According to ML-QSGW, TlTc2B5Te2O21 in C2221 has a predicted VBM–CBM gap of 5.02 eV. According to ML-DFT (r2SCAN), the (211) facet of Tm-Pt-Au compound Tm3Pt6Au2 in Im-3m has a specific surface energy of 1.61 J/m^2.